All values below are estimates from a machine-learned model of what the named method would give, not calculations or measurements. Some random noise has been added.

Estimated E_bind (isolated defects minus complex) for neutral pair from neutral constituents for an aluminum interstitial complexed with a scandium-for-silicon substitution in quartz (SiO2) (P3221, No. 154) (surrogate HSE06 hybrid DFT): about 8.0 eV.
The table lists the surrogate HSE06 hybrid DFT pairing energy for neutral pair from neutral constituents (positive = bound) for a complex of an interstitial Au atom and an interstitial N atom in diamond cubic elemental silicon (Fd3̄m) as 1.51 eV.
For the pair binding energy (energy released on pairing) for neutral defects for Bi on P's site next to N on P's site in zinc-blende InP (F-43m), the surrogate HSE06 hybrid DFT value is 0.7 eV.
Question: For interstitial Nb at the interface between Y3Si5 and Ge(111) (remark: an idealized interface), what is the segregation energy (energy change on moving the dopant from inside the semiconductor to its most stable interface site) in surrogate r2SCAN meta-GGA? Answer: -2.5 eV.
The trap binding energy (last interstitial only, all species neutral, positive if trapped) for the Hf_i defect held at a complex of one vacancy and four As on adjoining lattice sites in diamond cubic elemental silicon, according to surrogate HSE06 hybrid DFT, is 1.9 eV.
Surrogate HSE06 hybrid DFT | a nearest-neighbor Hfᵢ–Ga_Ge pair in diamond-cubic germanium | Eb (positive if bound) for neutral pair from neutral constituents | 1.64 eV
For the nearest-neighbour pair of one Al atom in place of a host Mo atom and the Ca-on-Mo substitution in MoS2 monolayer, the pair binding strength (energy by which the neutral pair lies below its separate neutral constituents) expected from surrogate HSE06 hybrid DFT is 0.7 eV.
